ML-r²SCAN gives LiBaC₁₂ (space group P6/mmm) an interband imaginary permittivity ε″ at 2 eV of 0.89.
ML-r2SCAN with HSE06 band edges gives S on As's site in BeAs2 (space group C2/c) (remark: further charges may be stable) a charge-state transition level (+1/0) under the CBM of 0.53 eV.